Within ML-DFT-r2SCAN, the (131) surface of Ti2IrAu2 in Cmmm is found to have a work function of 4.43 eV.

Within ML-r2SCAN with HSE06 band edges, N on O's site in LaIn2MoO9 in Fddd (remark: further charges may be stable) is found to have a (0/1-) charge transition level above the VBM of 1.67 eV.